Formula; Space group; Method; Estimated band gap [eV]
La6Sb5S; #12; ML-r2SCAN+rVV10; 0.00